Machine-learning estimates for possibly hypothetical materials.

CsIn(HPO4)2 in P-1, In vacancy
functional: ML-r²SCAN with HSE06 band edges
remark: further charges may be stable
(-1/0) defect level above the top of the valence band: 1.88 eV

BaCuSi2P3 in P21/m, Te on P's site
functional: ML-r²SCAN with HSE06 band edges
remark: further charges may be stable
(-1/0) defect level above the top of the valence band: 1.18 eV

Zn9Cd2CoS12 in Fd-3m, S vacancy
functional: ML-DD-RSH-CAM
remark: further charges may be stable
(-1/0) defect level above the top of the valence band: 3.11 eV

ScKO2 in #166, Mg_Sc center
functional: ML-r²SCAN with HSE06 band edges
remark: further charges may be stable
(-1/0) defect level above the top of the valence band: 1.01 eV

PbWON2 in P1, Pb on W's site
functional: ML-r²SCAN with HSE06 band edges
remark: further charges may be stable
(-1/0) defect level above the top of the valence band: 0.30 eV

NaTl5SiPbO10 in P21/c, Os on Pb's site
functional: ML-DD-RSH-CAM
remark: further charges may be stable
(-1/0) defect level above the top of the valence band: 2.85 eV

YHSe in P63/mmc, As on Se's site
functional: ML-DD-RSH-CAM
remark: further charges may be stable
(-1/0) defect level above the top of the valence band: 0.86 eV

Zr2O3F2 in #2, S_F center
functional: ML-r²SCAN+rVV10 with HSE06 band edges
remark: further charges may be stable
(-1/0) defect level above the top of the valence band: 2.32 eV

Zn2Cd2Te3S in C2, Li on Zn's site
functional: ML-r²SCAN+rVV10 with HSE06 band edges
remark: further charges may be stable
(-1/0) defect level above the top of the valence band: 0.03 eV

SiC (silicon carbide) in #186, B_C center
functional: ML-r²SCAN
remark: further charges may be stable
(-1/0) defect level above the top of the valence band: 0.82 eV

Al2SnB2O6F2 in #141, Hf_Al center
functional: ML-r²SCAN with HSE06 band edges
remark: further charges may be stable
(-1/0) defect level above the top of the valence band: 4.59 eV

NiCuP2NO in #23, Cu_O center
functional: ML-r²SCAN with HSE06 band edges
remark: further charges may be stable
(-1/0) defect level above the top of the valence band: 0.54 eV